# Predictions of a model fitted to DFT

1. Zr [P63/mmc], dilute Sc solute: ML-r2SCAN heat of solution ΔH<sub>sol</sub> from the pure element -0.02 eV
2. hexagonal Sn [P6/mmm], dilute P impurity: ML-r2SCAN heat of solution ΔH<sub>sol</sub> from the pure element 0.60 eV
3. bcc Be, dilute Sb impurity: ML-r2SCAN heat of solution ΔH<sub>sol</sub> from the pure element 3.40 eV
4. body-centered cubic Mo, dilute Se impurity: ML-r2SCAN heat of solution ΔH<sub>sol</sub> from the pure element 1.50 eV